Machine-learning estimates, not calculations

Lu2O3(100) (Ia-3)/BaBr2(100) (Pnma) interface; ML-predicted r2SCAN+rVV10; work of separation: 1.06 J/m²
HfH2(101) (I4/mmm)/CdS(10-10) (P6_3mc) interface; ML-predicted r2SCAN+rVV10 (remark: this method failed a lab check: work of separation); work of separation: 1.05 J/m²
GdNbO4(110) (C2/c)/YOF(0001) (R-3m) interface; ML-predicted r2SCAN+rVV10; work of separation: 0.78 J/m²
FePt(101) (P4/mmm)/Pb(100) (Fm-3m) interface; ML-predicted r2SCAN+rVV10; work of separation: 1.95 J/m²